Estimates for ideal, clean interfaces

{"compound": "I4/mcm Hf2Ge(101) on P63/mmc Be(10-10)", "method": "ML-r2SCAN+rVV10", "work of separation [J/m^2]": 2.9}
{"compound": "film of Sn (101) on Pd2Ge (10-10)", "method": "ML-r2SCAN+rVV10", "work of separation [J/m^2]": 2.2}
{"compound": "P21/c Pb2O3(100) on Cmc21 Sr2Nb2O7(010)", "method": "ML-r2SCAN+rVV10", "work of separation [J/m^2]": 1}
{"compound": "film of Ni3N (0001) on Ge (110)", "method": "ML-r2SCAN+rVV10", "remark": "this method failed a lab check: work of separation", "work of separation [J/m^2]": 3.3}
{"compound": "film of Nb3Ge (110) on Au (111)", "method": "ML-r2SCAN+rVV10", "work of separation [J/m^2]": 3.8}
{"compound": "film of RuIn3 (101) on BaTiF6 (01-12)", "method": "ML-r2SCAN+rVV10", "work of separation [J/m^2]": 0.6}
{"compound": "film of ZrC (100) on PrHg (110)", "method": "ML-r2SCAN+rVV10", "work of separation [J/m^2]": 1.8}
{"compound": "film of CuAu (001) on Zn2SnO4 (001) [spinel (100)]", "method": "ML-r2SCAN+rVV10", "remark": "this method failed a lab check: work of separation", "work of separation [J/m^2]": 2}
{"compound": "film of LaYO3 (100) on KDyS2 (10-14)", "method": "ML-r2SCAN+rVV10", "work of separation [J/m^2]": 1}
{"compound": "film of LaRh2 (110) on Na2O (110)", "method": "ML-r2SCAN+rVV10", "remark": "this method failed a lab check: work of separation", "work of separation [J/m^2]": 1.7}
{"compound": "Mg(0001) on KMgF3(110) (cubic perovskite structure)", "method": "ML-r2SCAN+rVV10", "remark": "this method failed a lab check: a work of adhesion's change between two substrates", "work of separation [J/m^2]": 0.5}
{"compound": "film of Rh (100) on NbAu2 (10-11)", "method": "ML-r2SCAN+rVV10", "work of separation [J/m^2]": 4.6}
{"compound": "film of TiB (101) on hexagonal MoS2 (0001)", "method": "ML-r2SCAN+rVV10", "remark": "this method failed a lab check: work of separation", "work of separation [J/m^2]": 2.2}
{"compound": "Nb (110) bonded to α-cristobalite-structured SiO2 (101)", "method": "ML-r2SCAN+rVV10", "remark": "this method failed a lab check: a work of adhesion's change between two substrates", "work of separation [J/m^2]": 0.7}
{"compound": "film of LaZn (110) on NiF2 (110)", "method": "ML-r2SCAN+rVV10", "remark": "this method failed a lab check: work of separation", "work of separation [J/m^2]": 0.9}
{"compound": "film of Pt3Ge (112) on Sr2B2O5 (001)", "method": "ML-r2SCAN+rVV10", "remark": "this method failed a lab check: work of separation", "work of separation [J/m^2]": 1.2}